Estimates, from a fitted model

For each compound: ML-estimated electron work function [electron volts]; ML-estimated volume per atom [Å³]; ML-estimated isotropic shear modulus [GPa]
HfHo₂O₅: 4.27, 14.04, 73
ErH₁₃: 4.61, 9.65, 8.5
Pb₀.₂Sn₀.₈: 4.23, 28.6, 15.5
SrSe₄: 4.68, 27.8, 14.1
Mn0.4Lu0.6: 3.20, 22.8, 31.3
Cs₂I₆Tc: 4.70, 41.8, 6.0
HgH₂C₂SIN₃ (#60): 5.07, 17.22, 6.5
MgTa3: 4.16, 18.49, 57
Hg₂Ag₃Er₃Te₈: 5.01, 29.2, 17.2
InPS₃: 5.25, 22.5, 15.2
Al₆Mn₆Ba₉As₁₀P₆: 2.91, 25.0, 31.4
AuIr (#216): 5.26, 15.35, 72
VSe0.2S1.8: 5.55, 17.61, 29.0
La₀.₅₈Sr₀.₄₂B₆ (#221): 2.57, 10.15, 145
Rb3BTe3: 3.51, 40.3, 6.0
P0.99Sn0.01: 4.44, 20.7, 20.2
LaSrB₆Ge: 2.60, 12.83, 104
Ta₂SnS₆: 5.09, 21.3, 26.8
Pt₀.₁Pd₀.₉: 5.33, 14.81, 53